GdPt4B4 in P42/nmc | ML-DFT-r2SCAN | mass density: 14 g/cc
C9H18Zr4O6 in P1, no. 1 | ML-r2SCAN+rVV10 | universal anisotropy: 2.1
LiIr2Sn3 in Pbam, no. 55 | ML-DFT-r2SCAN | reflectance dip wavelength: 483 nm
NbNi2Te3 in P2_1/m, no. 11 | ML-r2SCAN+rVV10 | unscreened plasma energy of the conduction electrons: 2.1 eV
Ca2Ru2Mg3 in Cmmm | ML-DFT-r2SCAN | product of resistivity and electron mean free path along the most favourable axis: 15 ×10⁻¹⁶ Ω m²
V2In in P4_2/mnm, no. 136 | ML-DFT-r2SCAN | Fermi-level spin polarization magnitude: 0 %
Fm-3m PbF2(111) on P63/m Si3N4(0001) | ML-r2SCAN+rVV10 with HSE06 band edges | electron barrier from Si3N4 into PbF2: -2.5 eV
Al2SiTe in I-42d | ML-r2SCAN and r2SCAN+rVV10 | double refraction: 0.03
SrMgNi4BPt in P321, no. 150 | ML-DFT-r2SCAN | E_form (SOC): -0.3 eV/atom
CaMg5Ga2 in Amm2, no. 38 | ML-r2SCAN+rVV10 | mass density: 2.8 g/cc
SrHSe3O2 in P2_1/c, no. 14 | ML-r2SCAN with spin–orbit coupling | VB spin splitting: 0.0 meV
Sr3Al2Ga4Pd2 in Pmmm, no. 47 | ML-r2SCAN+rVV10 | Im ε_inter at ħω = 1 eV: 26
Ca2Pt4Pd3Y in P-4m2, no. 115 | ML-DFT-r2SCAN | optical reflectivity R at 550 nm: 54 %
SrVUO6 in P312, no. 149 | ML-DFT-HSE06 | optical polarizability: 16 Å³ per formula unit
SrMgGe2O6 in Cmcm, no. 63 | ML-r2SCAN+U | predicted volume deformation potential of the minimum direct band gap: -3.9 eV
SrHTe in R3m, no. 160 | ML-DFT-HSE06 | predicted smallest direct gap including spin–orbit coupling (SOC): 3.4 eV
Sr6LaAgPAu6 in R3m, no. 160 | ML-DFT-r2SCAN | electrical resistivity times electron MFP: 34 ×10⁻¹⁶ Ω m²
TiRh2Ga in Cmcm, no. 63 | ML-DFT-r2SCAN | Poisson's ratio: 0.33
K2TiSb2S6 in C2/m | ML-r2SCAN+rVV10 shifted to the HSE06 gap | predicted absorption onset relative to the band gap: 0.06 eV
K2CdO2 (101) surface in I4/mmm, no. 139, from the bulk band edges | ML-DFT-HSE06 | E_vac − E_CBM: 0.7 eV
Sr2DyCu2GaO7 in C2/m, no. 12 | ML-DFT-r2SCAN (remark: 4f levels left out) | first-order pressure coefficient of the electronic gap: 0 meV/GPa
YCuAuIn in F-43m, no. 216 | ML-DFT-r2SCAN | minimum Drude plasma frequency over polarization directions: 5.3 eV
La2InGe2 in P4/mbm, no. 127 | ML-DFT-r2SCAN | elastic constant C11: 87 GPa
Ca2Pt7 in Cmcm | ML-DFT-r2SCAN | width of the hyperbolic region: 0.00 eV